Estimated by a model fitted to DFT

[ML-r2SCAN+rVV10] α-GaGeTe(0001)/B1 KI(110): interface separation energy = 0.17 J/m²
[ML-r2SCAN+rVV10] Hf(0001)/Sb₂O₃(100) interface (remark: this method failed a lab check: a work of adhesion's change between two substrates): work of interfacial separation per unit area = 1.25 J/m²